Surrogate-model predictions

Calculations on Mg in place of one Al atom next to Sc replacing an Al atom in wurtzite AlN in P63mc with estimated HSE06 (remark: shallow levels aren't counted) yield a 0/-1 thermodynamic level (from VBM) of 0.72 eV.
Calculations on a nearest-neighbor pair of a Cu_i interstitial and Au replacing a Si atom in diamond cubic Si in Fd-3m with surrogate HSE06 yield a binding energy, neutral complex from neutral partners of 1.22 eV.
With estimated HSE06, we obtain for Fe in place of one Zr atom paired with Y at a Zr site in HfZrO4 in Pc (an ordered alloy) an energy released by the reaction Fe_Zr(0) + Y_Zr(-1) → Fe_Zr–Y_Zr(-1) of 0.15 eV.
With ML-estimated HSE06, we obtain for B occupying one Ti site with substitutional Nb on the Ti site as its nearest neighbour in rutile (TiO2) (remark: shallow levels aren't counted) a 0/-1 thermodynamic level (from VBM) of 3.16 eV.